crystal; space group; method; sunlight absorbed by an opaque piece [%]
Ca₂RhZn₃Ge₄; P4̄m2; ML-r2SCAN meta-GGA; 36.5
Mg₄PdAu; C2/c; ML-r2SCAN meta-GGA; 21.9
ScTa₂Zn₂In₃; Immm; ML-r2SCAN meta-GGA; 46.1
Ta₃TlN; P2₁/m; ML-r2SCAN meta-GGA; 44.0
Pb₄Sb₃; R3̄m; ML-r2SCAN meta-GGA; 19.1
YAg₂Co; P4/mmm; ML-r2SCAN meta-GGA; 40.1
Ca₄Pd₃Zn₂; C2/m; ML-r2SCAN meta-GGA; 34.0
SrIr₂AlB; I4mm; ML-r2SCAN meta-GGA; 53.3
Sc₃RhPd₂Pt₃; P6̄2m; ML-r2SCAN meta-GGA; 43.4
Na₃Ca₄Al₅PtRh₁₅; Immm; ML-r2SCAN meta-GGA; 35.4
ZrNb2; P4/nmm; ML-r2SCAN meta-GGA; 31.4
Ba₂ZrPtGa₂In₃; Amm2; ML-r2SCAN meta-GGA; 42.8
LiZrZn₁₂Pt; Pmm2; ML-r2SCAN meta-GGA; 34.8
Mg₂NbSi; P6₃/mmc; ML-r2SCAN meta-GGA; 48.6
Sr₃Mg₈Ti₃; Immm; ML-r2SCAN meta-GGA; 35.6
BaRhZn₃; Pc; ML-r2SCAN meta-GGA; 42.7
Ca₃YSn₁₂; P4/mmm; ML-r2SCAN meta-GGA; 18.7
Ti₂Ru₃Ga₂; C2/m; ML-r2SCAN meta-GGA; 46.8
Sr₂Zn₂In₂Hg; P1; ML-r2SCAN meta-GGA; 39.0
Ir₃ZnGa₂; P4/mmm; ML-r2SCAN meta-GGA; 45.4
CaY₂Mg₂ZrIn₂Pd₂; P6̄m2; ML-r2SCAN meta-GGA; 43.1
Ga2Co4Pt2B; I4/mmm; ML-r2SCAN meta-GGA; 40.1
SrCe3Pu2P6; I41/amd; ML-r2SCAN meta-GGA; 63.2
CaY₂Pd₃Ti₃; Amm2; ML-r2SCAN meta-GGA; 43.9